Surrogate-model predictions

estimated r2SCAN+rVV10 gives a film of TaC (100) [Fm-3m] on Li2AgSb (110) [F-43m] (remark: this method failed a lab check: work of separation) an ideal work of separation of 1.16 J/m^2. estimated r2SCAN+rVV10 predicts that a film of Hf5Si3 (10-10) [P6_3/mcm] on ZnSb (100) [Pbca] (remark: this method failed a lab check: work of separation) has an ideal work of separation of 2.46 J/m^2. estimated r2SCAN+rVV10 gives Pnma ZrGe(010) on Fm-3m Cs2PbCl6(110) (remark: this method failed a lab check: work of separation) an ideal work of separation of 1.74 J/m^2. estimated r2SCAN+rVV10 predicts that a film of Pd7Se4 (010) [P2_12_12] on Ti (0001) [P6_3/mmc] has an ideal work of separation of 4.04 J/m^2. estimated r2SCAN+rVV10 gives a film of CoSn2 (110) [I4/mcm] on SrSe (100) [Fm-3m] (remark: this method failed a lab check: work of separation) an ideal work of separation of 0.69 J/m^2. estimated r2SCAN+rVV10 predicts that Pm-3m SrTl(110) on Fd-3m ScNi2(100) has an ideal work of separation of 2.05 J/m^2. estimated r2SCAN+rVV10 gives a film of ZnCr2O4 (100) [Fd-3m] on CsBr (100) [Pm-3m] an ideal work of separation of 0.95 J/m^2. estimated r2SCAN+rVV10 predicts that a film of IrSi (101) [Pnma] on SmRh (111) [Pm-3m] has an ideal work of separation of 3.54 J/m^2. estimated r2SCAN+rVV10 gives a film of Ti3AlN (110) [Pm-3m] on CdS (100) [F-43m] (remark: this method failed a lab check: work of separation) an ideal work of separation of 3.14 J/m^2. estimated r2SCAN+rVV10 gives R-3m BaTiF6(01-12) on Fm-3m TbN(100) an ideal work of separation of 0.88 J/m^2. estimated r2SCAN+rVV10 predicts that a film of WC (10-10) [P-6m2] on Tc (0001) [P6_3/mmc] has an ideal work of separation of 5.47 J/m^2. estimated r2SCAN+rVV10 predicts that a film of Li2S (111) [Fm-3m] on Ag2SeO4 (001) [Fddd] has an ideal work of separation of 0.68 J/m^2. estimated r2SCAN+rVV10 predicts that a film of WC (10-11) [P-6m2] on K2PtS2 (011) [Immm] (remark: this method failed a lab check: work of separation) has an ideal work of separation of 0.88 J/m^2. estimated r2SCAN+rVV10 predicts that a film of Bi2MgO6 (100) [P4_2/mnm] on CuAlO2 (11-20) [R-3m] has an ideal work of separation of 1.68 J/m^2. estimated r2SCAN+rVV10 gives a film of NbN (10-11) [P-6m2] on CaMg2As2 (0001) [P-3m1] (remark: this method failed a lab check: work of separation) an ideal work of separation of 1.99 J/m^2. estimated r2SCAN+rVV10 gives a film of CaAg (001) [Cmcm] on CoGe2 (201) [Cmce] an ideal work of separation of 1.89 J/m^2.